Machine-learning estimates, not calculations

Task: estimate the estimated r²SCAN+rVV10 result for the LaGa₂ (101̄2)/Ir₃Ge₇ (100) interface.
Answer: work of separation 2.5 J/m²

Q: What does estimated r²SCAN+rVV10 give for the TiW (111) [bcc (111)]/TlBiS₂ (101̄1) interface (remark: this method failed a lab check: work of separation)?
A: The work of separation is 2.14 J/m².

Q: What does estimated r²SCAN+rVV10 give for the PtIn₂ (111)/BiOI (001) interface (remark: this method failed a lab check: work of separation)?
A: The work of separation is 0.37 J/m².

Task: estimate the estimated r²SCAN+rVV10 result for the HfH₂ (101)/NiSi (001) interface.
Answer: work of separation 2.85 J/m²

Task: estimate the estimated r²SCAN+rVV10 result for the TiO₂ (101) [I4₁/amd]/BP (110) interface.
Answer: work of separation 0.92 J/m²

Task: estimate the estimated r²SCAN+rVV10 result for the Li₃Sb (111)/RbTbS₂ (101̄4) interface.
Answer: work of separation 0.75 J/m²

Q: What does estimated r²SCAN+rVV10 give for the Zr₅Si₃ (101̄0)/TaSi₂ (101̄0) interface?
A: The work of separation is 4.12 J/m².

Task: estimate the estimated r²SCAN+rVV10 result for P63/mmc NiSb(10-10) on Fm-3m Pt(100).
Answer: work of separation 2.85 J/m²

Task: estimate the estimated r²SCAN+rVV10 result for the W₂C (101)/Gd₂BiO₂ (101) interface.
Answer: work of separation 2.6 J/m²

Task: estimate the estimated r²SCAN+rVV10 result for the TeO₂ (110)/BaMg₂P₂ (0001) interface.
Answer: work of separation 1.2 J/m²

Task: estimate the estimated r²SCAN+rVV10 result for the Na (100)/AgLaOS (102) interface (remark: this method failed a lab check: work of separation).
Answer: work of separation 0.77 J/m²

Q: What does estimated r²SCAN+rVV10 give for the ScNi₂ (100)/CuAu₃ (111) interface?
A: The work of separation is 3.43 J/m².

Q: What does estimated r²SCAN+rVV10 give for the PtIn₂ (110)/VP (101̄0) interface?
A: The work of separation is 1.76 J/m².

Task: estimate the estimated r²SCAN+rVV10 result for the Al (110)/tetragonal MoO₂ (100) interface.
Answer: work of separation 1.86 J/m²

Task: estimate the estimated r²SCAN+rVV10 result for the Pd (111)/K₃Sb (101̄1) interface (remark: this method failed a lab check: work of separation).
Answer: work of separation 1.52 J/m²

Q: What does estimated r²SCAN+rVV10 give for I4/mmm NbGa3(001) on I-4 ZnGa2S4(100) (remark: this method failed a lab check: work of separation)?
A: The work of separation is 1.11 J/m².